Approximate values: calculated results with some random noise added.

If approximate r2SCAN is used for the Sc–Si complex (Sc_Hf–Si_Hf) in HfZrO4 (Pc, #7, an ordered alloy), the resulting association energy for (Sc_Hf–Si_Hf)^{-} formed from Sc_Hf^{-} + Si_Hf^{0} (positive means attraction) is about -0.1 eV.
In this work, the association energy for (Zn_Si–Cu_i)^{0} formed from Zn_Si^{-} + Cu_i^{+} (positive means attraction) for the Zn–Cu complex (Zn_Si–Cu_i) in Si at the approximate r2SCAN level is 1.1 eV.
The table lists the approximate HSE06 association energy for Fermi energy at the valence band edge (positive means attraction) for the Al–C complex (Al_Si–C_Si) in low quartz (SiO2) as 0.2 eV.
For the N–vacancy complex (N_O–V_O) in hafnon (HfSiO4), approximate PBE0 gives the association energy for (N_O–V_O)^{2+} formed from N_O^{0} + V_O^{2+} (positive means attraction) as 0.88 eV.
In the approximate HSE06 description of Hf on Al's site next to N on O's site in α-Al2O3 (R-3c), the association energy for Fermi energy at mid-gap (positive means attraction) is about 0.35 eV.
